# Properties predicted by machine learning for real and hypothetical materials (not simulated directly)

- W2SeS3 (10-12) (No. 187): ML-r²SCAN+rVV10 specific surface energy 1.64 J m⁻²
- YInO3 (C2/c): ML-r²SCAN direction-averaged coefficient of linear thermal expansion (CLTE) at room temperature 5.2 ×10⁻⁶ K⁻¹
- crystalline W3Mo gate electrode on a-SiO2: ML-r²SCAN (remark: a learned potential made the glass; this method failed a lab check) effective work function of the metal on the dielectric 4.27 eV
- AuAlTe2 (gold aluminum telluride) (No. 9): ML-r²SCAN+rVV10 estimated E_gap 1.35 eV
- Lu3InN2 (lutetium indium nitride) (No. 194), neutral vacancy on the N sublattice, nitrogen-rich environment: ML-r²SCAN defect formation energy 4.83 eV
- film of AgYTe2(001) (P-421m) on Ta3N5(110) (Cmcm): ML-r²SCAN+rVV10 with HSE06 band edges valence band offset ΔE_v (positive if lower in Ta3N5) 1.46 eV
- Pm-3m HoHg(111) on Pnma Pt3Ge2(100), fit 2: ML-r²SCAN+rVV10 (remark: this method failed a lab check) separation work 3.80 J m⁻²
- LiNH3Br homobilayer: ML-r²SCAN+rVV10 (remark: this method failed a lab check) interfacial work of separation 0.303 J m⁻²
- amorphous SiO2/HfO2 with an oxide layer of 50% Be and 50% P: ML-r²SCAN (remark: a learned potential made the glass; this method failed a lab check; the HfO2 is largely crystalline) V_th shift -0.133 V
- monolayer InSe on Cu(100): ML-r²SCAN+rVV10 with HSE06 band edges (remark: this method failed a lab check) n-type barrier height 0.23 eV
- CsNa4LaGeS10 (No. 4): ML-r²SCAN+rVV10 (remark: without LO-TO splitting) top zone-centre optical mode 479 cm-1
- Sc2CrRu3 intermetallic (No. 194): ML-r²SCAN modulus of rigidity (G) 43.1 GPa
- Pm-3m TmAu(110) on Pm-3m YAg(100): ML-r²SCAN+rVV10 (remark: this method failed a lab check) separation work 2.36 J m⁻²
- HfMn2 intermetallic (No. 194), (0001) surface: an ML model of the study of adsorption in HSE06+D4 (starting from r²SCAN+rVV10's structures) HSE06+D4 adsorption energy of carbon 1.08 eV
- BaTi4O9 (barium titanium oxide) (No. 59), interstitial Ba diffusion, ion charge: 2, path: the easiest: ML-HSE06 on a learned potential's paths migration barrier 3.30 eV
- 6H-SiC(000-1) covered by RuB2: ML-r²SCAN with HSE06 band edges (remark: this method failed a lab check) n-type barrier height 1.00 eV
- La2Sn3GaAl4 intermetallic (No. 115): ML-r²SCAN estimated E_gap 0.00 eV
- KMg2BiSe4 (potassium magnesium bismuth selenide) (No. 2), neutral vacancy on the Se sublattice, selenium-rich environment: ML-r²SCAN+rVV10 defect formation energy 2.50 eV
- Mn10Al3Cr3Co9O44 (C2/m): ML-r²SCAN+U (remark: without LO-TO splitting) top zone-centre optical mode 776 cm-1
- Ra2CrTaO6 (P-1): ML-r²SCAN+U and HSE06 static dielectric constant ε_0 25.3
- In2AsP(001) covered by ZrCr2: ML-r²SCAN with HSE06 band edges (remark: this method failed a lab check) n-type barrier height -0.05 eV
- CsBr(110) (Pm-3m)/TbZn(100) (Pm-3m) junction: ML-r²SCAN+rVV10 (remark: this method failed a lab check) separation work 0.61 J m⁻²
- monolayer GeSe on Au(111): ML-r²SCAN+rVV10 unrelaxed work of separation W_sep 0.89 J m⁻²
- La2Ti3Pd2AuIn3 (No. 156): ML-HSEsol (remark: without LO-TO splitting) top zone-centre optical mode 221 cm-1
- Zr4ZnC2 (zirconium zinc carbide) (No. 63), (130) surface: ML-r²SCAN E_vac − E_F 3.73 eV
- FeP4 (iron phosphide) (No. 14), N substitutional on P: ML-HSE (remark: further charges may be stable) (+/0) thermodynamic transition level above the valence band edge 0.48 eV
- Cd4BeTe5 (cadmium beryllium telluride) (No. 44): ML-HSE estimated E_gap 1.83 eV
- a-GaGeSe (atomic ratio Ga:Ge:Se = 49:20:31): ML-r²SCAN+rVV10 (remark: a learned potential made the glass) modulus of elasticity in tension 65 GPa
- Ca3In4O8 (I4/mmm), (101) surface: ML-r²SCAN specific surface energy 0.67 J m⁻²
- largely disordered BaZr gate electrode on a-Al2O3, with 7 O/nm² at the interface: ML-r²SCAN (remark: a learned potential made the glass; this method failed a lab check) effective work function of the metal on the dielectric 2.98 eV
- NF3·HF (No. 8), N self-interstitial, in the growth limit that most favours this defect: ML-r²SCAN with HSE06 band edges (remark: further charges may be stable) formation energy with the Fermi level at midgap 3.80 eV
- amorphous Y38As34Al28 oxide: ML-r²SCAN (remark: a learned potential made the glass) estimated electronic band gap taking tail states into account 3.93 eV